Cd(0001)–NaCl(001) interface by ML-r²SCAN+rVV10 (remark: this method failed a lab check) -> work of separation 0.28 J/m²
Ir(111) on MgF2(100) (rutile structure) by ML-r²SCAN+rVV10 (remark: this method failed a lab check) -> work of separation 0.36 J/m²
Zn(0001) on HfSiO4(101) (zircon structure) by ML-r²SCAN+rVV10 (remark: this method failed a lab check) -> work of separation 0.88 J/m²
NiAl(110)–C54-structured TiSi<sub>2</sub>(111) interface by ML-r²SCAN+rVV10 (remark: this method failed a lab check) -> work of separation 2.50 J/m²
Rh(111) on OsB2(210) (ruthenium diboride structure) by ML-r²SCAN+rVV10 (remark: this method failed a lab check) -> work of separation 4.08 J/m²
CuPd(110) on Al2O3(11−20) (corundum structure) by ML-r²SCAN+rVV10 (remark: this method failed a lab check) -> work of separation 1.31 J/m²
Cu(001)–ScPO<sub>4</sub>(100) interface by ML-r²SCAN+rVV10 (remark: this method failed a lab check) -> work of separation 0.70 J/m²
NiAl(110)–corundum-structured Al<sub>2</sub>O<sub>3</sub>(0001) interface by ML-r²SCAN+rVV10 (remark: this method failed a lab check) -> work of separation 1.28 J/m²
Mo(110)–BaF<sub>2</sub>(111) interface by ML-r²SCAN+rVV10 (remark: this method failed a lab check) -> work of separation 0.65 J/m²
Pb(001) on Hf-ended SrHfO3(010) (orthorhombic perovskite structure) by ML-r²SCAN+rVV10 (remark: this method failed a lab check) -> work of separation 0.55 J/m²
Au(001)–Hf-terminated SrHfO<sub>3</sub>(010) interface by ML-r²SCAN+rVV10 (remark: this method failed a lab check) -> work of separation 1.08 J/m²
Pb(001)–Ti<sub>2</sub>N(110) interface by ML-r²SCAN+rVV10 (remark: this method failed a lab check) -> work of separation 2.22 J/m²
Na(110)–TiSi(001) interface by ML-r²SCAN+rVV10 (remark: this method failed a lab check) -> work of separation 1.04 J/m²
Cr(110)–Ta<sub>3</sub>N<sub>5</sub>(110) interface by ML-r²SCAN+rVV10 (remark: this method failed a lab check) -> work of separation 2.53 J/m²
Re(0001)–NbB(010) interface by ML-r²SCAN+rVV10 (remark: this method failed a lab check) -> work of separation 4.94 J/m²
CuZn(110)–LaGaO<sub>3</sub>(120) interface by ML-r²SCAN+rVV10 (remark: this method failed a lab check) -> work of separation 1.01 J/m²